Estimates for ideal, clean interfaces

β-W (100)/Th (100) was studied in surrogate r2SCAN+rVV10, where its work of separation per unit area equals 4.29 J/m².

Cu2CdGeTe4 (001)/K2S (111) was studied in surrogate r2SCAN+rVV10, where its work of separation per unit area equals 0.44 J/m².

ScGe (111)/TiW (110) [bcc (110)] was studied in surrogate r2SCAN+rVV10, where its work of separation per unit area equals 3.56 J/m².

orthorhombic BiVO4 (010)/cubic LaAlO3 (110) was studied in surrogate r2SCAN+rVV10, where its work of separation per unit area equals 1.59 J/m².

Within surrogate r2SCAN+rVV10, Au (111)/SrTa2O6 (100) (remark: this method failed a lab check: work of separation) is found to have a work of separation per unit area of 0.6 J/m².

Dy (0001)/MnPd (110) was studied in surrogate r2SCAN+rVV10, where its work of separation per unit area equals 3.2 J/m².

Within surrogate r2SCAN+rVV10, I4/m Ti4O5(101) on Fm-3m Au(111) is found to have a work of separation per unit area of 2.96 J/m².

Within surrogate r2SCAN+rVV10, CoSi2 (110)/SrPd2 (111) is found to have a work of separation per unit area of 2.32 J/m².

Within surrogate r2SCAN+rVV10, DyH2 (110)/Co2Si (100) is found to have a work of separation per unit area of 3 J/m².

Within surrogate r2SCAN+rVV10, Ir3Si (110)/Nb6C5 (110) is found to have a work of separation per unit area of 5.4 J/m².

Nb21S8 (110)/Cu6Sn5 (001) was studied in surrogate r2SCAN+rVV10, where its work of separation per unit area equals 3.58 J/m².

Within surrogate r2SCAN+rVV10, ZrGe (010)/RuIn3 (001) (remark: this method failed a lab check: work of separation) is found to have a work of separation per unit area of 1.94 J/m².

Within surrogate r2SCAN+rVV10, Fm-3m HgPo(110) on Fd-3m LaNi2(111) is found to have a work of separation per unit area of 2.34 J/m².

Within surrogate r2SCAN+rVV10, Ti4O5 (101)/Hf3Si2 (110) is found to have a work of separation per unit area of 3.75 J/m².

Within surrogate r2SCAN+rVV10, Ru (10-10)/GdNbO4 (110) (remark: this method failed a lab check: work of separation) is found to have a work of separation per unit area of 1.35 J/m².

CuPd(110) on Ru-ended RuSi(111) (caesium chloride structure) was studied in surrogate r2SCAN+rVV10 (remark: this method has passed no lab check, and failed one on pairs that react), where its interface separation energy equals 3.31 J/m².

Within surrogate r2SCAN+rVV10, P4/mmm TiAl(101) on R-3m RbPrSe2(0001) (remark: this method failed a lab check: work of separation) is found to have a work of separation per unit area of 0.4 J/m².

Sn (110)/LaSn3 (111) was studied in surrogate r2SCAN+rVV10, where its work of separation per unit area equals 1.19 J/m².

Within surrogate r2SCAN+rVV10, Au (111)/CuAu (110) is found to have a work of separation per unit area of 2.7 J/m².

Ta2B (001)/BaSnO3 (110) was studied in surrogate r2SCAN+rVV10 (remark: this method failed a lab check: work of separation), where its work of separation per unit area equals 3.67 J/m².

Within surrogate r2SCAN+rVV10, ScAl3 (100)/KYS2 (0001) (remark: this method failed a lab check: work of separation) is found to have a work of separation per unit area of 0.26 J/m².

P4/mmm MnIr(110) on Fm-3m Rh(111) was studied in surrogate r2SCAN+rVV10, where its work of separation per unit area equals 5.09 J/m².

cubic CsPbBr3 (100)/AlInAs2 (001) [zincblende (100)] was studied in surrogate r2SCAN+rVV10, where its work of separation per unit area equals 0.71 J/m².

Within surrogate r2SCAN+rVV10, ZrSi2 (001)/CuAu (101) is found to have a work of separation per unit area of 2.66 J/m².